Output of a DFT surrogate for known or invented materials (not first-principles results).

When CePtGa2Al4 (space group P4/mmm) is calculated with ML-r2SCAN, the estimated energy band gap is 0.00 eV.

We ran ML-r2SCAN on Hf2NbMo3 (space group R-3m) and found that its incompressibility is 191 GPa.

We ran ML-r2SCAN+rVV10 on Cr3TeP2S12 (space group Cm) (temp. 300 K) and found that its isotopically pure κ_ph is 3.9 W/m-K.

We ran ML-r2SCAN+rVV10 on amorphous Si0.67Te0.33O2 (remark: a learned potential made the glass) and found that its modulus of elasticity in tension is 55 GPa.

We ran ML-DD-RSH-CAM on the point defect Ni_Ga in Ga2O3 (space group C2/m) (remark: further charges may be stable) and found that its trap level E_t − E_v (+1/0) is 1.23 eV.

When CaB2C8 (space group C2/c) (temperature: 300) is calculated with ML-r2SCAN, the mean κ_lat at room temperature with no phonon–isotope scattering (r2SCAN phonon BTE) is 64 W/m-K.

We ran ML-PBEsol on a (11-20)-oriented surface of Ta2N (space group R-3m) and found that its electron work function is 4.10 eV.

When FeSn2VO8 (space group Cmmm) is calculated with ML-r2SCAN+U (remark: without LO-TO splitting), the top zone-centre optical mode is 792 cm⁻¹.

When C22H27CoO6Ti (space group P1) is calculated with ML-r2SCAN (remark: without LO-TO splitting), the top zone-centre optical mode is 3229 cm⁻¹.

We ran ML-r2SCANh on K2ZrO3 (space group Cmc21) and found that its estimated energy band gap is 5.16 eV.

We ran ML-r2SCAN with HSE06's shift on amorphous Ge0.45Se0.25S0.3 (remark: a learned potential made the glass; this method failed a lab check) and found that its estimated E_g (Tauc) is 1.18 eV.

We ran ML-r2SCAN on In2NiGe (space group Fmmm) and found that its Drude plasma frequency is 5.58 eV.

We ran ML-r2SCAN+rVV10 on Na2Te(111) [Fm-3m] covered by CaCN2(01-12) [R-3m] (remark: this method failed a lab check) and found that its interface separation energy is 0.40 J/m^2.

We ran ML-HSE06 on SiO2-Ta2O5-Sc2O3 glass (molar ratio 92.5:4.3:3.2) (remark: a learned potential made the glass) and found that its estimated energy gap including band tails is 5.70 eV.

When In0.625Ga0.375P/Ge0.96875Sn0.03125 on Si0.75Ge0.25(001) is calculated with ML-HSE06+SOC (remark: this method failed a lab check), the conduction band offset of Ge0.96875Sn0.03125 with respect to In0.625Ga0.375P is 0.00 eV.

When CoBPt (space group Cmcm) is calculated with ML-r2SCAN, the incompressibility is 245 GPa.